| Crystal | Symmetry | System | Theory | Remark | Result |
|---|---|---|---|---|---|
| CsRbMgSn | Amm2 | - | ML-r²SCAN | - | formation energy per atom -0.22 eV per atom |
| NiAl6 | Fmmm | - | ML-r²SCAN | - | formation energy per atom -0.14 eV per atom |
| Rb2Sc2Mn3Re2O14 | P-1, #2 | migration of the oxygen vacancy, ion charge: 2, path: the easiest | ML-HSE06 on a learned potential's paths | - | migration barrier Em 0.92 eV |
| BaTiO3/NaTaO3 grown on La0.5Bi0.5ScO3(001) | - | - | an ML model of a dielectric-dependent hybrid + spin-orbit coupling | this method failed a lab check | Ec(NaTaO3) - Ec(BaTiO3) 0.50 eV |
| CdS/In0.3125Al0.5Ga0.1875As on Si(110) | - | - | ML-HSE06 + spin-orbit coupling | this method failed a lab check | Ev(CdS) - Ev(In0.3125Al0.5Ga0.1875As) -1.27 eV |
| RbI(100)/LiBr(100) junction | - | - | ML-r2SCAN+rVV10 | this method failed a lab check | work of separation (WoS) 0.18 J/m2 |
| Rh | P6_3/mmc, #194 | (0001) slab | ML-RPBE | - | adsorption energy of OH calculated with the RPBE functional 0.41 eV |
| NaInPo2 | I4/mcm, #140 | (101) slab | ML-r2SCAN+rVV10 | - | surface energy γ 0.34 J/m2 |